- stack of two NiBr₂ monolayers: ML-r²SCAN+rVV10 (remark: this method failed a lab check) interfacial work of separation 0.220 J/m²
- stack of two CrCuP₂S₆ monolayers: ML-r²SCAN+rVV10 (remark: this method failed a lab check) interfacial work of separation 0.268 J/m²
- bilayer SiSb2Te4: ML-r²SCAN+rVV10 (remark: this method failed a lab check) interfacial work of separation 0.329 J/m²
- stack of two MoK₂S₄ monolayers: ML-r²SCAN+rVV10 (remark: this method failed a lab check) interfacial work of separation 0.240 J/m²
- stack of two GeTa₂Te₄ monolayers: ML-r²SCAN+rVV10 (remark: this method failed a lab check) interfacial work of separation 0.341 J/m²
- stack of two LaOI monolayers: ML-r²SCAN+rVV10 (remark: this method failed a lab check) interfacial work of separation 0.257 J/m²
- stack of two ThSe₂ monolayers: ML-r²SCAN+rVV10 (remark: this method failed a lab check) interfacial work of separation 0.309 J/m²
- stack of two InOH monolayers: ML-r²SCAN+rVV10 (remark: this method failed a lab check) interfacial work of separation 0.469 J/m²
- bilayer WCu2I4: ML-r²SCAN+rVV10 (remark: this method failed a lab check) interfacial work of separation 0.255 J/m²
- stack of two SrHBr monolayers: ML-r²SCAN+rVV10 (remark: this method failed a lab check) interfacial work of separation 0.320 J/m²
- bilayer Ta2Se3O10: ML-r²SCAN+rVV10 (remark: this method failed a lab check) interfacial work of separation 0.424 J/m²
- stack of two NbRuSe₄ monolayers: ML-r²SCAN+rVV10 (remark: this method failed a lab check) interfacial work of separation 0.371 J/m²
- bilayer HfZrSe4: ML-r²SCAN+rVV10 (remark: this method failed a lab check) interfacial work of separation 0.285 J/m²
- stack of two TaAsO₄ monolayers: ML-r²SCAN+rVV10 (remark: this method failed a lab check) interfacial work of separation 0.408 J/m²
- stack of two La₂I₅ monolayers: ML-r²SCAN+rVV10 (remark: this method failed a lab check) interfacial work of separation 0.222 J/m²
- stack of two CoPS₃ monolayers: ML-r²SCAN+rVV10 (remark: this method failed a lab check) interfacial work of separation 0.294 J/m²
- stack of two SnTe₂ monolayers: ML-r²SCAN+rVV10 (remark: this method failed a lab check) interfacial work of separation 0.323 J/m²
- stack of two Sr₅Se₂I₆ monolayers: ML-r²SCAN+rVV10 (remark: this method failed a lab check) interfacial work of separation 0.217 J/m²
- stack of two Sb₂SeS₂ monolayers: ML-r²SCAN+rVV10 (remark: this method failed a lab check) interfacial work of separation 0.287 J/m²
- stack of two Ca₂CuO₂I₂ monolayers: ML-r²SCAN+rVV10 (remark: this method failed a lab check) interfacial work of separation 0.254 J/m²
- stack of two CuTe₂Cl monolayers: ML-r²SCAN+rVV10 (remark: this method failed a lab check) interfacial work of separation 0.329 J/m²
- stack of two TaNi₂S₂ monolayers: ML-r²SCAN+rVV10 (remark: this method failed a lab check) interfacial work of separation 0.379 J/m²
- bilayer Cu3Se2O6Cl2: ML-r²SCAN+rVV10 (remark: this method failed a lab check) interfacial work of separation 0.270 J/m²
- two-layer 1T-Ta₂CSe₂: ML-r²SCAN+rVV10 (remark: this method failed a lab check) interfacial work of separation 0.374 J/m²
- bilayer YCl2: ML-r²SCAN+rVV10 (remark: this method failed a lab check) interfacial work of separation 0.189 J/m²
- stack of two La₂PBr₂ monolayers: ML-r²SCAN+rVV10 (remark: this method failed a lab check) interfacial work of separation 0.203 J/m²
- bilayer MnNiTe4: ML-r²SCAN+rVV10 (remark: this method failed a lab check) interfacial work of separation 0.491 J/m²
- stack of two PtF₄ monolayers: ML-r²SCAN+rVV10 (remark: this method failed a lab check) interfacial work of separation 0.307 J/m²
- bilayer NbOsTe4: ML-r²SCAN+rVV10 (remark: this method failed a lab check) interfacial work of separation 0.374 J/m²
- bilayer ZnSnF4: ML-r²SCAN+rVV10 (remark: this method failed a lab check) interfacial work of separation 0.389 J/m²
- stack of two ZrSiTe₃ monolayers: ML-r²SCAN+rVV10 (remark: this method failed a lab check) interfacial work of separation 0.305 J/m²
- stack of two PbBi₂P₄ monolayers: ML-r²SCAN+rVV10 (remark: this method failed a lab check) interfacial work of separation 0.369 J/m²